Estimates, from a fitted model

# ML-estimated highest optical phonon frequency [cm⁻¹]; ML-estimated Debye characteristic temperature [K]; ML-estimated atomic volume [Å³]
Tl2CoCl4: 280 142 27.9
LiAlH2CO5 (Imma): 3300 568 9.23
RbPd2Br6: 250 121 30.9
Ba2Mn0.25Ca0.75WO6: 850 381 14.41
Fe3Si0.14P0.86: 460 413 11.53
Ir0.29Sn0.71O2: 770 473 11.63
Hg2KPO4: 990 202 16.84
BaGeP2: 390 270 25.8
CuYbO3: 630 408 11.19
AgRbN2: 1500 186 21.9
K3S7Si2Tb: 600 246 25.8
PrGa3H12: 2100 249 13.73
Cu3SeS3Cl (R3m): 390 257 19.41
Mn0.68Co0.32Sb2O4 (P42/mbc): 730 255 15.77
Si6BBr12: 760 139 31.0
Sr2LaAs2: 180 230 30.1